Estimated by a model fitted to DFT

Calculations on substitutional lutetium on the aluminum site next to substitutional niobium on the aluminum site in θ-aluminium oxide (space group #12) with estimated hybrid DFT (HSE06) (remark: shallow levels aren't counted) yield a (+2/+1) charge transition level above the VBM of 3.2 eV.
Calculations on interstitial Li next to interstitial Li in α-quartz SiO2 (space group P3221) with ML-estimated hybrid DFT (HSE06) (remark: shallow levels aren't counted) yield a (+2/0) charge transition level above the VBM of 4.97 eV.